Task: estimate the ML-r²SCAN result for the (201) surface of KAs5 (Pnma).
Answer: specific surface energy 0.25 J/m²

Q: What does ML-r²SCAN give for SiGe15Te3Se13 (Pc)?
A: The average lattice thermal conductivity κL at 300 K without isotope scattering (Boltzmann transport equation, r2SCAN) is 1.87 W m⁻¹ K⁻¹.

Q: What does ML-r2SCAN+rVV10 give for TaVNiBiB5 (No. 7)?
A: The rigidity modulus is 88 GPa.

Task: estimate the ML-r2SCAN+rVV10 result for Pnma LaFeO3 (100) on Pm-3m SrZrO3 (100) (remark: this method failed a lab check).
Answer: work of separation 2.09 J/m²

Q: What does ML-r²SCAN give for the interface between Tc3Pt and amorphous Al2O3 (remark: a learned potential made the glass; this method failed a lab check)?
A: The effective work function (EWF) is 4.53 eV.

Task: estimate the ML-r2SCAN with hybrid band edges result for the GaN/amorphous Ti0.9Er0.1O1.95 interface (remark: a learned potential made the glass; this method failed a lab check; 4f levels left out).
Answer: CBO (Ti0.9Er0.1O1.95 relative to GaN) 0.65 eV

Task: estimate the ML-r2SCAN+rVV10 result for Fm-3m CdF2(110) on Fd-3m Ge(110) (remark: this method failed a lab check).
Answer: work of separation 1.25 J/m²

Q: What does an ML model of the study of adsorption in HSE06 (starting from r2SCAN's structures) give for the (331) facet of LiNdCo4Ge3 (lithium neodymium cobalt germanide) (No. 216)?
A: The HSE06 adsorption energy of H is -0.98 eV.

Task: estimate the ML-r²SCAN result for the neutral V(O) defect in CaLa3Cr2Ru2O12 (No. 26) (under oxygen-rich conditions).
Answer: ΔEf 4.32 eV

Task: estimate the ML-r2SCAN+rVV10 result for intermetallic Al4Zn2SnBi5 (No. 12).
Answer: plasma frequency ωp 4.28 eV

Q: What does ML-r2SCAN+rVV10 give for RuAl (110) on top of Nb-terminated NbB2 (0001) (aluminium diboride type) (remark: this method failed a lab check)?
A: The work of separation is 5.24 J/m².

Q: What does ML-r2SCAN+rVV10 give for ordered GaSb0.75P0.25 (No. 121)?
A: The average lattice thermal conductivity κL at 300 K without isotope scattering (Boltzmann transport equation, r2SCAN) is 22.1 W m⁻¹ K⁻¹.